Estimates from a network trained on simulations for materials that may not exist

[ML-r2SCAN+rVV10] Cl1 H2 Tb1 (R-3m): F_vib(1000 K) = -138 meV/atom
[ML-r2SCAN+rVV10] TeS2 (C2/m): F_vib(1000 K) = -418 meV/atom
[ML-DFT (r2SCAN)] B4 Ni3 O10 Zn1 (P1): F_vib(1000 K) = -124 meV/atom
[ML-r2SCAN+U] Ba3 Co1 Mg1 O6 (C2/c): F_vib(1000 K) = -270 meV/atom
[ML-DFT (r2SCAN)] Al2 O11 W4 (Pc): F_vib(1000 K) = -165 meV/atom
[ML-DFT (r2SCAN)] La1 Mg2 Pu1 Sn2 (Pmn2_1): F_vib(1000 K) = -470 meV/atom
[ML-DFT (r2SCAN)] K2NaSn2BiO5 (I-4): F_vib(1000 K) = -350 meV/atom
[ML-r2SCAN+rVV10] Ca2Al6InAs3Se8 (P-1): F_vib(1000 K) = -385 meV/atom
[ML-r2SCAN+rVV10] ordered Cs0.375Na0.625Br (R-3m): F_vib(1000 K) = -552 meV/atom
[ML-r2SCAN+rVV10] hafnium(IV) bromide (HfBr4) (P2/c): F_vib(1000 K) = -519 meV/atom
[ML-DFT (r2SCAN)] Al1 N1 Ti2 (R3m): F_vib(1000 K) = -202 meV/atom
[ML-DFT (r2SCAN)] Fe1 Ga2 Si2 (C2/m): F_vib(1000 K) = -332 meV/atom